| Formula | Space group | System | Theory | Remark | Result |
|---|---|---|---|---|---|
| francium potassium magnesium fluoride FrK<sub>5</sub>Mg<sub>2</sub>F<sub>10</sub> | I4/mmm | - | ML-r2SCAN | - | shear modulus 23.2 GPa |
| yttrium scandium oxide Y<sub>7</sub>ScO<sub>12</sub> | C2/c | - | ML-r2SCAN | - | mean linear thermal expansion at 300 K 6.7 ppm/K |
| magnesium zinc fluoride MgZn<sub>2</sub>F<sub>6</sub> | Pnma | (011) face | ML-r2SCAN | - | surface energy 0.69 J/m² |
| tau-Co<sub>21</sub>Al<sub>2</sub>B<sub>6</sub> | - | (110) face | ML-r2SCAN | - | surface energy 2.60 J/m² |
| TiNi<sub>2</sub>Ga on a H-terminated diamond(100) substrate | - | - | ML-r2SCAN with HSE06 band edges | this method failed a lab check | electron barrier 4.91 eV |
| Sn(100)/1L GaSe junction | - | - | ML-r2SCAN+rVV10 | - | unrelaxed work of separation 0.32 J/m² |
| hafnium titanium tin carbide Hf<sub>3</sub>TiSn<sub>2</sub>C<sub>2</sub> | P-62m | (11-22) face | ML-r2SCAN | - | adsorption energy of F by r2SCAN -2.67 eV |
| Sc10TaNb9O40 | P2 | Mo on Nb's site | ML-HSE06 | further charges may be stable | transition level above valence band (0/-1) 3.95 eV |
| Ge2Bi2Se5 | P-3m1 | - | ML-HSE06 with spin-orbit coupling | - | estimated band gap 0.40 eV |
| Ni<sub>2</sub>ZnMg<sub>4</sub> intermetallic | R-3m | - | ML-r2SCAN | - | energy of formation -0.11 eV per atom |
| C<sub>11</sub>H<sub>11</sub>NO<sub>5</sub> | P-1 | S<sub>N</sub>, in the growth that favours it most | ML-r2SCAN+rVV10 with HSE06 band edges | further charges may be stable | formation energy with Fermi level in mid gap 1.86 eV |
| rubidium lanthanum uranium telluride Rb<sub>2</sub>LaUTe<sub>4</sub> | P2/m | v<sub>Te</sub> | ML-r2SCAN with HSE06 band edges | further charges may be stable | transition level above valence band (0/-1) 1.45 eV |
| Ir(001) coating on wurtzite-type BeO(10−10) | - | - | ML-r2SCAN+rVV10 | this method failed a lab check | work of separation 1.03 J/m² |
| InAs/In<sub>0.125</sub>Al<sub>0.125</sub>Ga<sub>0.75</sub>N heterojunction on a (0001) GaN substrate | - | - | ML-HSE06+SOC | this method failed a lab check | hole barrier from the first layer into the second 1.18 eV |
| TiRu<sub>2</sub> intermetallic | P-3m1 | - | ML-r2SCAN | - | estimated band gap 0.00 eV |
| a-Ta<sub>0.7</sub>B<sub>0.3</sub>O<sub>2.2</sub>/1L WSe<sub>2</sub> stack | - | - | ML-r2SCAN with hybrid band edges | a learned potential made the glass; this method failed a lab check | electron barrier 0.31 eV |
| BaAu2Bi2 | P21/m | (10-1) surface | ML-r2SCAN+rVV10 | - | work function 3.72 eV |
| Hf<sub>3</sub>V<sub>4</sub>Si<sub>8</sub>O<sub>18</sub> | P2<sub>1</sub> | - | ML-HSE06 | - | estimated band gap 1.23 eV |
| Lu5Si3 on c-BN(110) | - | - | ML-r2SCAN with HSE06 band edges | this method failed a lab check | electron barrier 2.78 eV |
| La<sub>6</sub>Cr<sub>2</sub>In<sub>2</sub>Ga<sub>6</sub>C | Imm2 | - | ML-r2SCAN | - | shear modulus 39.4 GPa |
| Pt(001) coating on scheelite-type SrMoO<sub>4</sub>(112) | - | - | ML-r2SCAN+rVV10 with HSE06 band edges | - | electron barrier 1.82 eV |
| NbGa<sub>3</sub> on an InAs(110) substrate | - | - | ML-r2SCAN with HSE06 band edges | this method failed a lab check | electron barrier -0.42 eV |
| Cu3Au(111) on CeO2(110) (fluorite structure) | - | - | ML-r2SCAN+rVV10 with HSE06 band edges | - | electron barrier 0.99 eV |
| MgSe(100)/InNbO<sub>4</sub>(010) heterojunction | - | - | ML-r2SCAN+rVV10 with HSE06 band edges | - | valence offset (film less substrate) 2.53 eV |